Properties predicted by machine learning for known or invented materials:

1. orthorhombic BiCdSrCs₂Sb (Pmc2₁): ML-r2SCAN+rVV10 shifted to the HSE06 gap long-wavelength index of refraction 3.10
2. C13H16AgClN2 (P-1): ML-r2SCAN with spin–orbit coupling conduction-band spin-splitting constant α 0.0000 eV Å
3. hexagonal strontium manganese nitride (Sr₆MnN₅) (P6₃/mcm): ML-r2SCAN largest atomic magnetic moment 1.55 μ_B
4. Pd8S (P-62m): ML-r2SCAN ε″ (interband, 1.5 eV) 30.5
5. KNb13O33 (C2/m), (110) surface: ML-r2SCAN predicted surface bandgap Eg 1.80 eV
6. tetragonal CdAu₂GeS₄(001) (I-42m): ML-r2SCAN mean of the two principal surface stresses (tension positive) 0.13 N/m
7. tetragonal WFe₂Rh intermetallic (P4/mmm): ML-r2SCAN solar absorptance of an opaque sample 36.2 %
8. cubic magnesium cobalt silicide (Mg₃Co₄Si₄) (I-43m): ML-r2SCAN largest sphere-integrated spin magnetic moment 0.53 μ_B
9. non-crystalline Ca-Si (15 at.% Si, balance Ca): ML-r2SCAN+rVV10 (remark: a learned potential made the glass) average number of nearest neighbors per atom 11.9
10. magnesium silicide (111)/cubic cadmium sulfide (111)A stack: ML-r2SCAN+rVV10 interfacial dipole energy -0.92 eV
11. monoclinic chromium niobium oxide (Cr₂Nb₃O₁₂) (P2/c): ML-r2SCAN magnitude of the spin polarisation of the Fermi-level density of states 99.5 %
12. tetragonal CaNa₂GeO₄ (I-4), neutral O vacancy: ML-HSE06 vacancy-induced change in total magnetic moment 0.008 μ_B
13. LiGa(110) on top of tin(IV) fluoride (001): ML-r2SCAN+rVV10 with HSE06 band edges (remark: this method failed a lab check) barrier height ΦBp 5.51 eV
14. Zn2Si3O8 (C2/m): ML-r2SCAN+U Poisson's ratio σ 0.327
15. Ta5Ti18Fe4Ni2Bi9 (P3m1): ML-r2SCAN electron spin polarisation at εF -3 %
16. orthorhombic indium gallium nitride (InGaN₂) (Pmc2₁), Sn at the In position: ML-HSE06 (remark: further charges may be stable) donor ionization energy (+/0) 0.02 eV
17. rhombohedral MgSn intermetallic (R-3m): ML-r2SCAN elastic stiffness C44 23.4 GPa
18. trigonal GdGe₂InO₄ (P-3m1): ML-r2SCAN hole effective mass mh* in the (001) plane 0.78 m_e
19. Sc₃InN(100) on top of yttrium oxide (110): ML-r2SCAN+rVV10 with HSE06 band edges (remark: this method failed a lab check) barrier height ΦBp 4.74 eV
20. Fm-3m GeTe(110) on I-42d CuGaS2(110): ML-r2SCAN+rVV10 interfacial dipole energy -0.58 eV
21. orthorhombic lanthanum neodymium oxide (La₃Nd₅O₁₂) (I2₁2₁2₁), (111) facet, from the bulk band edges: ML-r2SCAN (remark: 4f levels left out) conduction band minimum below the vacuum level 1.31 eV
22. hexagonal Ti₆GeBi₂ (P-62m): ML-r2SCAN reflectivity (650 nm) 53.5 %
23. hexagonal iron palladium antimonide (FePd₂Sb₂) (P-6m2), (0001) facet: ML-r2SCAN mean of the two principal surface stresses (tension positive) 1.43 N/m
24. Ga3AlSe4 (P3m1): ML-r2SCAN and r2SCAN+rVV10 electronic polarizability volume 27.2 Å³ per formula unit